Estimates, from a fitted model

Columns: ML-estimated band gap [eV]; ML-estimated thermal conductivity λ [W/(m K)]; ML-estimated melting point [K]
ordered Zn0.5Cd1.5TeCl2: 2.79 0.68 885
KP3(TeO6)2: 4.47 1.80 1005
Zr0.44Ti1.56O4: 3.33 3.09 2015
Li6Ge2S7: 3.38 3.40 1119
BaSe3Zr: 1.08 0.79 1707
ZnTe3O7: 3.57 1.27 998
Dy2(MoO4)3: 3.49 2.58 1452
Ca3.1Sm0.9Bi3: 0.24 1.07 1627
ZnSb2SO7: 4.13 1.37 941
Gd2ZrO5: 5.06 2.96 2587
TiCuO3: 2.52 4.08 1680
Li5YS4: 3.69 3.76 1617
BaAl2S6: 3.46 1.39 1251
Pr6SO12: 4.56 1.95 2117
ZnO0.84S0.16: 2.89 10.9 1935
In1.98Fe0.02O3: 3.20 10.7 2070
Nd2Te3CrO12: 2.61 1.70 1570
Ce3WO7: 1.96 1.91 2226
Li0.2Ag0.8InSe2 (space group I-42d, tetragonal): 1.39 0.83 1105
Na2Al2CdTeS4: 3.04 1.00 1148
CsYZnS3 (space group Cmcm): 3.34 1.32 1552
Co0.64Ni0.36Sb3: 0.16 5.1 983
Rb3PW3O13: 3.34 1.22 1139
Na4HgI6: 3.02 0.414 634
Al0.03Ga1.97O3: 4.99 10.2 1950
HoSeBr: 3.02 2.28 1542
Ga0.91In0.09N: 2.94 34.3 2052
Rb2BaSnSe4: 2.54 0.74 1196
CuNi(CO)4: 2.40 5.1 935
Al0.3Ga0.7TlSe2: 1.78 0.498 1052
Cu4S4As3: 1.32 2.29 910